Estimates, from a fitted model

# ML-estimated total thermal conductivity [W/(cm K)]; ML-estimated bulk modulus [GPa]; ML-estimated polycrystalline Young's modulus [gigapascals]; ML-estimated temperature of fusion [kelvins]
NaTa12Si3Te12S | 0.0100, 46.2, 58, 1476
Nd7S6Br9 (space group P2/c) | 0.0101, 39.5, 47.6, 1349
TmCoGe | 0.0328, 120, 160, 1755
EuCu2CdS4 (space group Ama2) | 0.0177, 69, 63, 1228
As2H6CO10 | 0.0165, 26.8, 41.5, 541
Se5S11 | 0.0198, 10.6, 18.2, 398
Ba0.85La0.15B6 | 0.182, 148, 294, 2743
Gd2Al2.9585Rh0.0915Ge3 (space group R-3c) | 0.143, 81, 114, 1460
Lu5Si2 | 0.0186, 71, 110, 1859
SrFPbRhSe3 | 0.0076, 44.4, 58, 1151
CoSbTi0.22Zr0.78 | 0.116, 133, 199, 1855
Pr2Ge2Te7 | 0.0064, 34.1, 41.5, 1112
Sn0.912Ge0.038Se | 0.0115, 32.7, 43.1, 977
BaNb2P4 | 0.053, 80, 106, 1742
GaO | 0.201, 95, 102, 1619
ZrAg2O3 | 0.0154, 114, 88, 1489
NbCu3Se0.11S3.89 | 0.0372, 43.3, 63, 1412
LiWPO6 | 0.0381, 75, 118, 1228
Re3S4Cl | 0.0232, 26.1, 46.8, 1161
Hg(GaTe2)2 | 0.0126, 32.2, 46.5, 998
TiGe1.89In0.11 | 0.162, 116, 191, 1414
H2GeO4 | 0.0358, 35.2, 57, 570
AgFeSeO | 0.0260, 56, 47.8, 1096
AsPd2.88Ag0.12 | 0.133, 153, 88, 1218
Hf1.09Mo0.91P | 0.124, 201, 300, 2549
MnTaS3 | 0.0452, 66, 94, 1528
Nd3BiO6 | 0.0132, 110, 124, 1977
In2Ag2IrSe6 | 0.0063, 56, 52, 1123
Ge0.42Pb0.58Se | 0.0059, 40.4, 42.0, 952
RbZnAlTe3 | 0.0097, 19.4, 28.4, 1076
Ba3Ce2Cr4O12 | 0.0239, 130, 187, 2094
HoSb3 | 0.151, 57, 69, 1277